Predictions of a model fitted to DFT for known or invented materials

ML-r2SCAN run on amorphous SiO2/HfO2 with an oxide layer of 75% B and 25% Na (remark: a learned potential made the glass; this method failed a lab check; the HfO2 is largely crystalline) finished: Vth change = -0.791 V
ML-r2SCAN run on triclinic K3Li2FeGe2S8 (space group P1), temperature: 300 finished: isotropic average of the lattice thermal conductivity tensor at 300 K without isotopic disorder (phonon Boltzmann equation, r2SCAN meta-GGA) = 0.60 W/(m K)
ML-r²SCAN+rVV10 run on amorphous 75.8TiO2-15.5Nb2O5-8.7La2O3 (mol%) (remark: a learned potential made the glass) finished: mass per unit volume = 4.56 g/cm3
ML-r2SCAN run on Na2Sr4(O2)5 (space group P21/c) finished: K0 = 63 GPa
ML-RPBE run on rhombohedral Cr4C3N (space group R3m), (10-14)-oriented surface finished: Ead of H using RPBE = -0.74 eV
ML-r2SCAN run on trigonal ScTe2 (space group P-3m1) finished: shear modulus G = 7.6 GPa
ML-r2SCAN run on monoclinic C4H7I2NS2 (space group Cc) finished: shear modulus G = 4.03 GPa
ML-r2SCAN run on tetragonal Ti6O9(AlO3)N (space group I-4) finished: high-frequency dielectric constant ε∞ = 5.87
ML-r2SCAN run on cubic Mn8FeS8 (space group Fm-3m) finished: shear modulus G = 43.3 GPa
ML-r²SCAN+U and HSE06 run on rhombohedral NiS3O9 (space group R3) finished: high-frequency dielectric constant ε∞ = 2.53
an ML model of the study of a defect (r²SCAN+rVV10, against HSE06's band edges) run on monoclinic AgHg2InS4 (space group Cm), Sn_In (remark: further charges may be stable) finished: defect formation energy for a midgap Fermi level, minimized over the allowed atomic chemical potentials = -0.11 eV
ML-r2SCAN run on cubic Y7ThTa8Si8 (space group Fm-3m) finished: ΔHf = -0.56 eV atom⁻¹